Ag-Ti-In metallic glass (24 at.% Ti and 21 at.% In, balance Ag) by ML-r²SCAN+rVV10 (remark: a learned potential made the glass) -> E-modulus 66 GPa
amorphous aluminum silicon lutetium germanium oxide (Si/(Al+Si+Lu+Ge) = 0.18, Lu/(Al+Si+Lu+Ge) = 0.13, Ge/(Al+Si+Lu+Ge) = 0.09) by ML-r²SCAN+rVV10 (remark: a learned potential made the glass) -> E-modulus 118 GPa
a-AlInON (35.4 at.% Al, 12.4 at.% In, 13 at.% O and 39.1 at.% N) by ML-r²SCAN+rVV10 (remark: a learned potential made the glass) -> E-modulus 166 GPa
amorphous Sn36In32Zr20Al12 oxide by ML-r²SCAN+rVV10 (remark: a learned potential made the glass) -> E-modulus 124 GPa